Values estimated by a neural network for possibly hypothetical materials (not first-principles results):

With ML-r2SCAN+rVV10 shifted to the HSE06 gap, we obtain for Cs₂Gd₆N₂Se₇ (C2/m) a Δn(λ → ∞) of 0.085.
With ML-r2SCAN+U, we obtain for Mn₄PbAl₂B₄O₁₂ (I4̄2m) a FM stabilisation energy against the most favourable competing order of -43 meV per magnetic atom.
With ML-r²SCAN, we obtain for Y6Ga4Cu5Sn5Ge5 (I-4) a 650 nm reflectance of 56.1 %.
With ML-r²SCAN, we obtain for GeSe (Pnma) a Young's modulus E of 44.1 GPa.
Calculations on Mg₄Te₃S (R3m) (evaluated at temperature T = 300 K) with ML-r2SCAN+rVV10 yield a cutoff frequency for 50% of the phonon heat transport of 38.7 cm^-1.
Calculations on SrCu₃Sb₂ (C2/m) with ML-r²SCAN yield an absorptive part of the interband relative permittivity at 1 eV of 14.6.
Calculations on cubic ZnSe(100)/tetragonal CdZnTe₂(100) [zincblende (110)] with ML-r2SCAN+rVV10 yield a shortest interatomic distance across the interface of 2.54 Å.
Calculations on NiPt₃O₆ (Pa3̄) with ML-r2SCAN+U yield a TMF of 19.5 K.
Calculations on Y₁₀Ni₂B₅Pd₃ (P4/mmm) with ML-r²SCAN yield an elastic modulus c44 of 38.0 GPa.
With ML-LDA, we obtain for La₂Zn₈Cu₆SnHg (P4/mbm) a total magnetic moment per atom of 0.000 μB per atom.
With ML-r2SCAN+rVV10 shifted to the HSE06 gap, we obtain for CsTl₂TaSe₄ (I4̄2m) a 589 nm refractive index of 2.69.
Calculations on SrMg₅In₇ (Imm2) with ML-r²SCAN yield a smallest intraband plasma frequency of 4.83 eV.
Calculations on In₂CF₂ (R3̄m) with ML-r2SCAN+rVV10 yield a ⟨ωph⟩ of 265 cm^-1.
Calculations on the GaSb/In₀.₆₂₅Al₀.₃₇₅As₀.₈₁₂₅Sb₀.₁₈₇₅ heterojunction, (001) orientation, at the in-plane lattice constant of GaSb with ML-HSE06 + SOC yield an estimated energy gap of GaSb of 0.59 eV.
With ML-r2SCAN with HSE06 band edges, we obtain for Yb on ZnO(10-10) (remark: this method failed a lab check) a Schottky barrier height for holes of 2.74 eV.
Calculations on La2Ni4GaP3 (P-4m2) with ML-r²SCAN yield a 550 nm reflectance of 43.8 %.